Estimates for ideal, clean interfaces

| Crystal | Method | Remark | Interface separation energy [J/m^2] |
|---|---|---|---|
| copper(111) with a LiPd(0001) overlayer | estimated r²SCAN+rVV10 | - | 3 |
| magnesium oxide (100) with a Ni2In3(01-11) overlayer | estimated r²SCAN+rVV10 | this method failed a lab check: work of separation | 0.7 |
| BaCu2Se2(001) with a palladium(111) overlayer | estimated r²SCAN+rVV10 | this method failed a lab check: work of separation | 2.2 |
| barium trisulfide (100) with a palladium(110) overlayer | estimated r²SCAN+rVV10 | this method failed a lab check: work of separation | 2.1 |